Learned estimates of DFT results for possibly hypothetical materials

Q: What does ML-r2SCAN+rVV10 give for Si$_{11}$H$_{9}$Cl$_{2}$NS$_{5}$ [P-1]?
A: The formation energy is -0.32 eV per atom.